# Values estimated by a neural network for materials that may not exist (not calculations)

ML-r²SCAN run on tetragonal LaRhPtGa2 (P4/m, No. 83) finished: estimated band-gap energy = 0.0 eV
ML-r²SCAN+rVV10 run on triclinic Ni12H10N2PtS2 (P1, No. 1) finished: estimated band-gap energy = 0.0 eV
ML-r²SCAN run on orthorhombic Rb3Au5S4 (Ccc2, No. 37) finished: estimated band-gap energy = 2.4 eV
ML-r²SCAN run on rhombohedral AlZnMoPd (R3m, No. 160) finished: estimated band-gap energy = 0.0 eV